Ir(111)/Ca-ended CaSnO3(010) interface by ML-r2SCAN+rVV10 (remark: this method failed a lab check) → ideal work of separation 1.13 J/m^2
Ba(110)/N-ended ε-TaN-type TaN(11−21) interface by ML-r2SCAN+rVV10 (remark: this method failed a lab check) → ideal work of separation 1.95 J/m^2
Cu3Au(111) on ZrC(001) (rock salt structure) by ML-r2SCAN+rVV10 (remark: this method failed a lab check) → ideal work of separation 2.30 J/m^2
V(110)/corundum-type Ga2O3(0001) interface by ML-r2SCAN+rVV10 (remark: this method failed a lab check) → ideal work of separation 2.55 J/m^2
CuAu(101) on Ti-ended Ti5Si3(0001) (Mn5Si3 structure) by ML-r2SCAN+rVV10 (remark: this method failed a lab check) → ideal work of separation 3.16 J/m^2
Mg(0001)/ReB2(11−20) interface by ML-r2SCAN+rVV10 (remark: this method failed a lab check) → ideal work of separation 3.12 J/m^2
Na(110)/Ca-ended CaSnO3(010) interface by ML-r2SCAN+rVV10 (remark: this method failed a lab check) → ideal work of separation 0.60 J/m^2
Pb(001) on YAlO3(010) (orthorhombic perovskite structure) by ML-r2SCAN+rVV10 (remark: this method failed a lab check) → ideal work of separation 1.09 J/m^2
Ni(111)/NaTaO3(010) interface by ML-r2SCAN+rVV10 (remark: this method failed a lab check) → ideal work of separation 0.75 J/m^2
Ag(001) on MgF2(101) (rutile structure) by ML-r2SCAN+rVV10 (remark: this method failed a lab check) → ideal work of separation 0.46 J/m^2
Bi(0001)/Ta2Si(112) interface by ML-r2SCAN+rVV10 (remark: this method failed a lab check) → ideal work of separation 1.59 J/m^2
Bi(0001)/α-silicon nitride-type Si3N4(10−10) interface by ML-r2SCAN+rVV10 (remark: this method failed a lab check) → ideal work of separation 0.62 J/m^2